Estimates for ideal, clean interfaces

Q: What does ML-predicted r2SCAN+rVV10 give for the hexagonal NbN(10-10)/HfTe2(0001) interface?
A: The work of separation is 0.43 J/m^2.

Task: estimate the ML-predicted r2SCAN+rVV10 result for the GaAs(111)A/BaS3(100) interface.
Answer: work of separation 0.99 J/m^2

Q: What does ML-predicted r2SCAN+rVV10 give for P6/mmm YCo5(0001) on R-3m B13C2(0001)?
A: The work of separation is 4.18 J/m^2.

Task: estimate the ML-predicted r2SCAN+rVV10 result for P4/mmm MnIr(101) on Pm-3m Fe4N(100).
Answer: work of separation 4.4 J/m^2

Q: What does ML-predicted r2SCAN+rVV10 give for the Zn(0001)/Ni3C(10-14) interface?
A: The work of separation is 3.67 J/m^2.

Q: What does ML-predicted r2SCAN+rVV10 give for the GaGeTe(0001)/LaCrO3(110) interface?
A: The work of separation is 0.39 J/m^2.

Q: What does ML-predicted r2SCAN+rVV10 give for the PtSn2(111)/ThTe(110) interface?
A: The work of separation is 1.55 J/m^2.

Q: What does ML-predicted r2SCAN+rVV10 give for Fm-3m TiC(100) on P63/mmc Os(0001)?
A: The work of separation is 3.86 J/m^2.

Task: estimate the ML-predicted r2SCAN+rVV10 result for I4/mcm CoSn2(101) on R-3c Ti2O3(11-20).
Answer: work of separation 1.02 J/m^2

Q: What does ML-predicted r2SCAN+rVV10 give for the TmMg(110)/Ti6Ge5(110) interface?
A: The work of separation is 2.77 J/m^2.

Task: estimate the ML-predicted r2SCAN+rVV10 result for Cmcm YSi(111) on R-3m CdCl2(0001) (remark: this method failed a lab check: work of separation).
Answer: work of separation 0.41 J/m^2

Task: estimate the ML-predicted r2SCAN+rVV10 result for the YGa2(10-11)/Li2O(111) interface (remark: this method failed a lab check: work of separation).
Answer: work of separation 0.68 J/m^2

Q: What does ML-predicted r2SCAN+rVV10 give for the In(101)/CrGeTe3(0001) interface (remark: this method failed a lab check: work of separation)?
A: The work of separation is 0.39 J/m^2.

Q: What does ML-predicted r2SCAN+rVV10 give for the Ag2F(01-11)/LuS(100) interface?
A: The work of separation is 2.38 J/m^2.

Task: estimate the ML-predicted r2SCAN+rVV10 result for the BaMg2Sb2(0001)/BeO(0001)B interface.
Answer: work of separation 1.07 J/m^2

Q: What does ML-predicted r2SCAN+rVV10 give for the InI(010)/Ca4Sb2O(001) interface?
A: The work of separation is 0.59 J/m^2.